Surrogate-model predictions

| Crystal | Theory | Remark | Ideal work of separation (W_sep) [J m-2] |
|---|---|---|---|
| Pt(001)/Si-terminated Mo3Si(110) (A15 type) interface | ML-estimated r2SCAN+rVV10 | this method has passed no lab check, and failed one on pairs that react | 4.73 |